Machine-learning estimates, not calculations

3C-SiC in F$\bar{4}$3m, cubic, As substitutional on Si neighboring a Cl substitutional on C; ML-predicted HSE06; E$_b$ (positive if bound) for Fermi level at the conduction band minimum: 0.91 eV
monoclinic HfO$_2$ in P2$_1$/c, monoclinic, C substitutional on Hf neighboring a P substitutional on O; estimated HSE06; E$_b$ (positive if bound) for C$_{Hf}$[0] + P$_{O}$[−1] → (C$_{Hf}$–P$_{O}$)[−1]: 2.68 eV